Estimates for ideal, clean interfaces

## P63/mmc Ru(10-11) on Fm-3m Th(100)
surrogate r2SCAN+rVV10 results
W_sep: 4.18 J/m2

## hexagonal BaAgSb(101̄0)/β-Mg₂V₂O₇(010) stack
surrogate r2SCAN+rVV10 results
W_sep: 0.88 J/m2

## tetragonal TaO₂(110)/orthorhombic Ag₂BaSnSe₄(010) stack
surrogate r2SCAN+rVV10 results
remark: this method failed a lab check: work of separation
W_sep: 1.31 J/m2

## cubic GaP(110)/rhombohedral KPrO₂(101̄4) stack
surrogate r2SCAN+rVV10 results
W_sep: 0.58 J/m2

## P4/mmm NbRu(101) on Fm-3m LaMg3(111)
surrogate r2SCAN+rVV10 results
W_sep: 2.91 J/m2

## tetragonal V₃B₂(110)/cubic Sc₃InN(100) stack
surrogate r2SCAN+rVV10 results
W_sep: 3.34 J/m2

## tetragonal GeO₂(100)/orthorhombic LaOS(201) stack
surrogate r2SCAN+rVV10 results
W_sep: 0.94 J/m2

## rutile IrO₂(110)/tetragonal LiOH(001) stack
surrogate r2SCAN+rVV10 results
remark: this method failed a lab check: work of separation
W_sep: 0.5 J/m2

## hexagonal Ru(101̄1)/fcc Th(110) stack
surrogate r2SCAN+rVV10 results
W_sep: 3.97 J/m2

## tetragonal TiAl₃(112)/triclinic HfZrO₄(101) [baddeleyite (-101)] stack
surrogate r2SCAN+rVV10 results
remark: this method failed a lab check: work of separation
W_sep: 1.47 J/m2

## Pnna BiTaO4(010) on I41/amd TiO2(101)
surrogate r2SCAN+rVV10 results
W_sep: 0.34 J/m2

## cubic RhSi(110)/tetragonal CoGa₃(100) stack
surrogate r2SCAN+rVV10 results
W_sep: 2.42 J/m2

## Fm-3m ZrO2(111) on Fm-3m Rb2PtCl6(111)
surrogate r2SCAN+rVV10 results
W_sep: 0.34 J/m2

## cubic HfRu(110)/cubic LaPt₂(100) stack
surrogate r2SCAN+rVV10 results
W_sep: 3.55 J/m2

## cubic RbCl(100)/tetragonal ZnF₂(110) stack
surrogate r2SCAN+rVV10 results
W_sep: 0.39 J/m2

## orthorhombic NbB(010)/rhombohedral NaYS₂(0001) stack
surrogate r2SCAN+rVV10 results
remark: this method failed a lab check: work of separation
W_sep: 0.82 J/m2